ML estimates for materials that may not exist (not simulated directly).

| Compound | Space group | Functional | Cohesive energy with spin-orbit coupling [eV/atom] |
|---|---|---|---|
| CaTi2Sn | Cmcm, no. 63 | ML-r2SCAN meta-GGA | 4.0 |
| Nb4As3Mo2 | P-3m1 | ML-r2SCAN meta-GGA | 5.5 |
| CsPb2I5 | Cmmm, no. 65 | ML-r2SCAN+rVV10 | 2.2 |
| ZrPt2Zn2 | Imm2, no. 44 | ML-r2SCAN meta-GGA | 4.5 |
| RuRh12Sn3 | P4/mmm | ML-r2SCAN meta-GGA | 5.1 |
| Cu5Au6Ge | Immm, no. 71 | ML-r2SCAN meta-GGA | 3.7 |
| Sr4Si2Sb3Te2Se | Cmcm, no. 63 | ML-r2SCAN+rVV10 | 3.8 |
| SrCa4Zr7N12 | Pnma, no. 62 | ML-r2SCAN meta-GGA | 6.2 |
| Ca3Co2Rh | P4/mmm | ML-r2SCAN meta-GGA | 3.5 |
| CdRh2S3BrCl | P-1 | ML-r2SCAN meta-GGA | 3.6 |
| CaMgCu2 | Pnma | ML-r2SCAN meta-GGA | 3.0 |
| Hf2MnGeRu | Pmma, no. 51 | ML-r2SCAN meta-GGA | 5.6 |